ML estimates for known or invented materials (not first-principles results).

a-Al0.9La0.1O1.5/1L-MoS2 insulator-semiconductor interface by ML-r2SCAN with hybrid band edges (remark: a learned potential made the glass; this method failed a lab check) -> conduction band discontinuity ΔE_c (positive if higher in the insulator) 2.60 eV
Zn3Ni on an a-SiO2 substrate by ML-r2SCAN (remark: a learned potential made the glass) -> unrelaxed W_ad 0.15 J m⁻²
SrZrO3/LaIn0.25Y0.75O3 heterojunction, coherently strained to (001)-oriented La0.5Bi0.5ScO3 by an ML model of a dielectric-dependent hybrid with spin–orbit coupling (remark: this method failed a lab check) -> valence band discontinuity ΔE_v (positive if higher in the first layer) -0.50 eV
SnPbCu2S4 in I-42m, No. 121, tin-on-copper antisite defect, at the chemical potential limit most favorable to the defect by ML-r2SCAN with HSE06 band edges (remark: further charges may be stable) -> midgap formation energy 1.27 eV